# Machine-learning estimates

We ran ML-r2SCAN+rVV10 with HSE06 band edges on Pd(001) on CaZrO3(001) (orthorhombic perovskite structure) and found that its φBn is 2.51 eV.
We ran ML-r2SCAN+rVV10 with HSE06 band edges on the Cd(0001)/polar orthorhombic hafnia-type ZrO₂(110) interface and found that its φBn is 1.93 eV.
When the In(101)/ZnTiO₃(10−14) interface is calculated with ML-r2SCAN+rVV10 with HSE06 band edges, the φBn is 0.98 eV.
We ran ML-r2SCAN+rVV10 with HSE06 band edges on Al(111) on ZrO2(−111) (baddeleyite structure) and found that its φBn is 1.10 eV.
When the In(101)/KCl(001) interface is calculated with ML-r2SCAN+rVV10 with HSE06 band edges, the φBn is 2.68 eV.
When Pb(111) on NaTaO3(001) (orthorhombic perovskite structure) is calculated with ML-r2SCAN+rVV10 with HSE06 band edges, the φBn is 0.13 eV.
We ran ML-r2SCAN+rVV10 with HSE06 band edges on the TiAl(101)/BaF₂(110) interface and found that its φBn is 2.37 eV.
When the Bi(0001)/CaCO₃(10−14) interface is calculated with ML-r2SCAN+rVV10 with HSE06 band edges, the φBn is 3.75 eV.